Estimated by a model fitted to DFT

## wurtzite AlN [P63mc], Fe on Al's site next to interstitial N
ML-estimated HSE06 results
remark: shallow levels aren't counted
acceptor ionization energy (0/-): 2.89 eV

## GaN (gallium(III) nitride), potassium–lithium defect pair (K_Ga–Li_Ga)
estimated HSE06 results
remark: shallow levels aren't counted
donor ionization energy (+/0): 2.84 eV

## ZnS (zinc sulphide) [F-43m], vacancy-assisted diffusion of substitutional tellurium on sulfur sites, zinc-blende, doubly negative
ML-HSE06 results
migration barrier: 3.01 eV

## bixbyite In2O3 [Ia-3], Mg on In's site next to interstitial Fe
estimated HSE06 results
remark: shallow levels aren't counted
transition level ε(2+/+) measured from the VBM: 1.37 eV

## HfZrO4 (HZO) [Pc], titanium–zinc defect pair (Ti_Hf–Zn_Hf), an ordered alloy
ML-predicted HSE06 results
remark: shallow levels aren't counted
transition level ε(2+/+) measured down from the CBM: 5.13 eV

## polar orthorhombic hafnia [Pca21], sulfur–tungsten defect pair (S_O–W_Hf)
surrogate HSE06 results
association energy (S_O•••••• + W_Hf•• -> (S_O-W_Hf)••••••••, > 0 is attractive): -1.53 eV

## 3C-silicon carbide [F-43m], silver–nitrogen defect pair (Ag_Si–N_Si)
ML-predicted HSE06 results
association energy (neutral pair from neutral constituents, > 0 is attractive): 2.54 eV

## hexagonal boron nitride, yttrium–zirconium defect pair (Y_B–Zr_B)
ML-estimated HSE06 results
association energy (n-type limit, E_F = E_c, > 0 is attractive): 0.93 eV

## InGaZnO4 (IGZO) [P2/m], silicon–tellurium defect pair (Si_Zn–Te_O), an ordered alloy
surrogate HSE06 results
remark: shallow levels aren't counted
transition level ε(6+/4+) measured from the VBM: 0.01 eV

## hexagonal lanthana, beryllium–rhenium defect pair (Be_La–Re_La)
ML-HSE06 results
remark: shallow levels aren't counted
transition level ε(-/2-) measured from the VBM: 4.58 eV

## CaF2 [Fm-3m], C on F's site next to interstitial Cu
estimated HSE06 results
association energy (C_F× + Cu_i• -> (C_F-Cu_i)•, > 0 is attractive): 1.69 eV

## MgO (magnesia), carbon–strontium defect pair (C_O–Sr_Mg)
ML-predicted HSE06 results
association energy (neutral pair from neutral constituents, > 0 is attractive): 0.34 eV